crystal & symmetry & functional & absorption of a small sphere in water (700 to 1350 nm) [μm²/μm³] \\
\hline
trigonal Ni3PdPt2Au6 & P-3m1 & ML-r²SCAN & 4.0 \\
trigonal NaZn2O6 & P-31m & ML-r2SCAN+U+rVV10 & 19 \\
half-Heusler CoMnTe & - & ML-r²SCAN & 6.8 \\
rhombohedral Hf3Zn2Te2Pd2 & R3 & ML-r²SCAN & 5.0 \\
V4Ir5Li & P4/mmm & ML-r²SCAN & 4.0 \\
cubic HfZrCoRu & F-43m & ML-r²SCAN & 5.9 \\
tetragonal La2Ni3Rh & P4/mbm & ML-r²SCAN & 4.0 \\
Ti2VMo5 & I4/mmm & ML-r²SCAN & 3.9 \\
Sr2Au3Ga4In & P-4m2 & ML-r²SCAN & 5.9 \\
rhombohedral YAl8Ag3 & R3m & ML-r²SCAN & 3.0 \\
monoclinic Ba2Pd2Cu & C2/c & ML-r2SCAN+rVV10 & 7.2 \\
hexagonal Zr6NiGe2 & P-62m & ML-r²SCAN & 5.0 \\
triclinic CuSeS3 & P-1 & ML-r2SCAN+rVV10 & 7.9 \\
cubic Zr3Sc & Pm-3n & ML-r²SCAN & 4.3 \\
HfZr2IrCu2Al3 & Amm2 & ML-r²SCAN & 5.5 \\
orthorhombic Ta4W2Bi & C222 & ML-r²SCAN & 3.9 \\
tetragonal SrNbP & P4/nmm & ML-r2SCAN+rVV10 & 8.5 \\
tetragonal LaPdCo2Ge & I4mm & ML-r²SCAN & 4.8 \\
BaCaN & F-43m & ML-r²SCAN & 15 \\
Ba2Ag4Li3Sn & P-4m2 & ML-r²SCAN & 5.2 \\
Ti3Rh2PdGa2Al & I-4m2 & ML-r²SCAN & 3.5 \\
tetragonal CaLa4Fe5 & P4/mmm & ML-r²SCAN & 5.3 \\
hexagonal BaPt6In4 & P-6m2 & ML-r²SCAN & 5.2 \\
NiRhPt2 & P-4m2 & ML-r²SCAN & 2.3 \\